Predictions of a model fitted to DFT (not simulated directly).

Calculations on the (10-1) surface of CaZr2O5 (P-1) with ML-DFT-r2SCAN yield an average surface stress (fxx + fyy)/2 (positive in tension) of 1.39 N/m.
With ML-DFT-r2SCAN, we obtain for the hexagonal GdGa2 (10-10) surface (P6/mmm, hexagonal) an average surface stress (fxx + fyy)/2 (positive in tension) of 1.26 N/m.
Calculations on the hexagonal Ti2GeC (10-10) surface (P6_3/mmc, hexagonal) with ML-DFT-r2SCAN yield an average surface stress (fxx + fyy)/2 (positive in tension) of 1.72 N/m.
With ML-DFT-r2SCAN, we obtain for the orthorhombic Y3Ni2Ga9 (011) surface (Immm, orthorhombic) an average surface stress (fxx + fyy)/2 (positive in tension) of 1.43 N/m.
With ML-r2SCAN+rVV10, we obtain for the monoclinic YHf2Te4 (010) surface (C2/m, monoclinic) an average surface stress (fxx + fyy)/2 (positive in tension) of 0.61 N/m.
Calculations on the orthorhombic CaLa2Bi2 (111) surface (Pnma, orthorhombic) with ML-DFT-r2SCAN yield an average surface stress (fxx + fyy)/2 (positive in tension) of 0.45 N/m.
Calculations on the rhombohedral Sc6BiO12 (0001) surface (R-3, rhombohedral) with ML-DFT-r2SCAN yield an average surface stress (fxx + fyy)/2 (positive in tension) of 2.57 N/m.
With ML-DFT-r2SCAN, we obtain for the orthorhombic Sr2ZnO3 (100) surface (Cmc2_1, orthorhombic) an average surface stress (fxx + fyy)/2 (positive in tension) of 0.54 N/m.
With ML-DFT-r2SCAN, we obtain for the tetragonal AgYF4 (112) surface (I4_1/amd, tetragonal) an average surface stress (fxx + fyy)/2 (positive in tension) of 1.41 N/m.
Calculations on the monoclinic Ba3Zn2Pb4 (20-1) surface (C2/m, monoclinic) with ML-r2SCAN+rVV10 yield an average surface stress (fxx + fyy)/2 (positive in tension) of 0.39 N/m.
Calculations on the (101) surface of Al4V8S13 (Pnma) with ML-r2SCAN+rVV10 yield an average surface stress (fxx + fyy)/2 (positive in tension) of 0.51 N/m.
Calculations on the NaCl-type gadolinium monotelluride (100) surface with ML-r2SCAN+rVV10 yield an average surface stress (fxx + fyy)/2 (positive in tension) of 1.19 N/m.
Calculations on the orthorhombic La4PdTe3 (010) surface (Cmmm, orthorhombic) with ML-DFT-r2SCAN yield an average surface stress (fxx + fyy)/2 (positive in tension) of 0.65 N/m.
Calculations on the monoclinic NiIn2Te4 (100) surface (P2_1/c, monoclinic) with ML-r2SCAN+U yield an average surface stress (fxx + fyy)/2 (positive in tension) of 0.24 N/m.
With ML-DFT-r2SCAN, we obtain for the cubic MgPt2Sn (111) surface (Fm-3m, cubic) an average surface stress (fxx + fyy)/2 (positive in tension) of 1.88 N/m.
Calculations on the tetragonal Mg5Sn3As (301) surface (I4/mcm, tetragonal) with ML-DFT-r2SCAN yield an average surface stress (fxx + fyy)/2 (positive in tension) of 0.62 N/m.
With ML-DFT-r2SCAN, we obtain for the (001) surface of ScPt2B2C (I4/mmm) an average surface stress (fxx + fyy)/2 (positive in tension) of 2.47 N/m.
Calculations on the (101) facet of tetragonal uranium diarsenide (UAs2) (P4/nmm, tetragonal) with ML-DFT-r2SCAN yield an average surface stress (fxx + fyy)/2 (positive in tension) of 1.00 N/m.
With ML-DFT-r2SCAN, we obtain for the rhombohedral Ga8C3N4 (10-11) surface (R-3m, rhombohedral) an average surface stress (fxx + fyy)/2 (positive in tension) of 0.40 N/m.
Calculations on the cubic Ba8CaB6N12 (210) surface (Pm-3m, cubic) with ML-DFT-r2SCAN yield an average surface stress (fxx + fyy)/2 (positive in tension) of 0.14 N/m.
With ML-DFT-r2SCAN, we obtain for the NaCl-type cadmium selenide (110) surface an average surface stress (fxx + fyy)/2 (positive in tension) of 0.37 N/m.
With ML-DFT-r2SCAN, we obtain for the orthorhombic HfNi2Cu (001) surface (Pmmn, orthorhombic) an average surface stress (fxx + fyy)/2 (positive in tension) of 2.04 N/m.
With ML-DFT-r2SCAN, we obtain for the orthorhombic Ba2Al2Te5 (211) surface (Pbca, orthorhombic) an average surface stress (fxx + fyy)/2 (positive in tension) of 0.25 N/m.
Calculations on the (100) surface of La2ZrSe5 (Pnma) with ML-DFT-r2SCAN yield an average surface stress (fxx + fyy)/2 (positive in tension) of 0.39 N/m.
With ML-DFT-r2SCAN, we obtain for the (011) surface of Zr4GaSi7 (Imm2) an average surface stress (fxx + fyy)/2 (positive in tension) of 1.42 N/m.
With ML-r2SCAN+U, we obtain for the rhombohedral MnGe(BO3)2 (10-14) surface (R-3, rhombohedral) an average surface stress (fxx + fyy)/2 (positive in tension) of 2.15 N/m.
Calculations on the (110) surface of HoTeSn (F-43m) with ML-DFT-r2SCAN yield an average surface stress (fxx + fyy)/2 (positive in tension) of 0.83 N/m.
With ML-r2SCAN+rVV10, we obtain for the (010) surface of MgZnHgS3 (Cc) an average surface stress (fxx + fyy)/2 (positive in tension) of 0.10 N/m.
Calculations on the (1-11) surface of Fe4O3(SbO4)2 (P-1) with ML-r2SCAN+U yield an average surface stress (fxx + fyy)/2 (positive in tension) of 1.26 N/m.
Calculations on the (31-1) surface of MnZn2S3 (Cc) with ML-DFT-r2SCAN yield an average surface stress (fxx + fyy)/2 (positive in tension) of 0.18 N/m.
With ML-DFT-r2SCAN, we obtain for the orthorhombic YMoB4 (010) surface (Pbam, orthorhombic) an average surface stress (fxx + fyy)/2 (positive in tension) of -0.38 N/m.
Calculations on the orthorhombic Th4Ge3Sb (131) surface (Cmmm, orthorhombic) with ML-DFT-r2SCAN yield an average surface stress (fxx + fyy)/2 (positive in tension) of 1.42 N/m.